Estimates, from a fitted model

For each compound: ML-estimated modulus of compression [GPa]; ML-estimated formation enthalpy [eV atom⁻¹]
SrZnO$_4$ is 100 -1.68
Bi$_2$Na is 33 -0.24
P2$_1$2$_1$2$_1$ FeH$_2$C$_2$O$_4$ is 24 -1.03
B0.67Li0.51Br0.49 is 26 -0.98
HfZn6SiV6O25 is 100 -2.39
CeS$_6$ is 21 -0.92
F$_6$Li$_3$Sc is 55 -3.63
V$_5$N$_6$ is 260 -1.07
Pd$_3$Ni is 190 -0.04
RhNa$_2$I$_3$ is 17 -0.93
TiS$_2$O$_8$ is 47 -1.90
FeCs$_4$Br$_6$ is 14 -1.73
CuSrAsF is 71 -1.92
MoTm$_2$SmClO$_7$ is 110 -3.22
Al$_3$Sc$_{0.88}$Ta$_{0.12}$ is 90 -0.45
I2$_1$3 Lu$_2$Te$_3$ is 40 -1.46
Cd$_2$PtLa$_2$ is 64 -0.71
Co$_4$Cu$_3$CeO$_{12}$ is 190 -1.48
Mo$_3$Sb$_{6.04}$Te$_{0.96}$ is 110 -0.16
CoAg$_2$O$_4$ is 90 -0.50
Ga$_2$Sm$_2$SrO$_7$ is 160 -3.11
Mg$_3$Ca$_6$Li$_2$Si$_8$O$_{26}$ is 100 -3.27
Ce$_3$Fe$_{0.75}$In$_{0.25}$O$_{0.87}$ is 60 -1.21
LiB15 is 190 -0.17
Y$_3$NaF$_{10}$ is 90 -4.24
Mn0.9Zn0.1GeO3 is 150 -2.04
Cd$_3$Li$_9$P$_5$ is 46 -0.66
Ta0.23W0.77B is 350 -0.50
Sb$_5$ClO$_7$ is 30 -1.42
Mo$_2$NdKO$_8$ is 65 -2.55
TaTi2 is 120 -0.02
Li4Si24 is 90 -0.07